These calculated values have been blurred a little, so none is exact.

With exchange and correlation described by approximate HSE06, the interfacial segregation energy (Si bulk reference) for interstitial copper at the interface of germanium grown on (111)-oriented silicon (1.95×10¹⁴ atoms/cm²) (remark: another sort of site lies lower) is 0.0 eV.
The short answer is that the approximate r2SCAN segregation energy from bulk In$_{0.5}$Ga$_{0.5}$As for Fe_Ga or Fe_In at the In$_{0.5}$Ga$_{0.5}$As/InP(001) interface (1.43×10¹⁴ atoms/cm²) is about -0.1 eV.
Going by approximate r2SCAN+rVV10 with HSE06 band edges, the E$_{v}$(film) - E$_{v}$(substrate) for I4/mmm Bi2O2Se(112) on I4/mmm Sr2ZnN2(110) should be -0.1 eV.
Within the approximate HSE06 approximation, the partitioning energy (bulk In$_{0.5}$Ga$_{0.5}$As minus bulk InP) for Be_Ga or Be_In at the In$_{0.5}$Ga$_{0.5}$As/InP(001) interface (1.43×10¹⁴ atoms/cm²) takes the value -0.34 eV.
The (+/0) charge transition level above the VBM that approximate HSE06 assigns to the silicon-zinc pair (Si$_{\mathrm{Ga}}$–Zn$_{\mathrm{Ga}}$) in β-Ga$_{2}$O$_{3}$ is about 0.68 eV.
Question: For the nitrogen-zirconium pair (N$_{\mathrm{O}}$–Zr$_{\mathrm{Si}}$) in low quartz (SiO$_{2}$), what is the binding energy E$_{b}$ (positive = bound) for neutral defects in approximate HSE06? Answer: about -0.3 eV.
